Estimates, from a fitted model

compound | ML-estimated lattice thermal conductivity [W m⁻¹ K⁻¹]
Cs0.34Tl0.66CrSe2 = 1.20
Rb0.1K0.9ZnAs = 2.42
TbNiAs = 4.71
InLaBa2Se5 = 0.79
Cd2Ba12Si5As16 = 0.82
PdInZr = 4.91
Ag3SiAs7 = 0.94
Ta0.81CoP0.5Sb0.5 = 4.98
InCu2BiO6 = 4.57
Eu0.96Fe3.6Sb11.94Pt0.4 = 1.39
Dy5Ge2As2 (space group Cmce) = 2.46
bismuth monoxide (space group Cmcm) = 2.81
CoSbSc = 5.7
TlTeI = 0.464
BaPtGe2.85P0.15 (space group I4mm) = 2.34
Sr3Pb = 0.88